Surrogate-model predictions

antiferrodistortive SrTiO3, Al substituting for Ti and an interstitial N atom on neighbouring sites by ML-HSE06 → binding energy for Al_Ti(0) + N_i(+3) → Al_Ti–N_i(+3) 0.83 eV
InGaZnO4 (P2/m), Ga_Zn-V_Ga pair, an ordered alloy by ML-estimated HSE06 → fixed-charge binding energy for Ga_Zn(+1) + v_Ga(0) + h⁺ → Ga_Zn–v_Ga(+2) 0.43 eV
ZB GaAs, extra, interstitial Cu atom beside C on the Ga site by ML-estimated HSE06 → binding energy (positive if they attract) (Fermi level at the valence band's top) 0.07 eV
monoclinic ZrO2, one Ta atom in place of a host Zr atom and the B_Zr substitutional defect on neighbouring sites by ML-estimated HSE06 → neutral complex dissociation energy 3.96 eV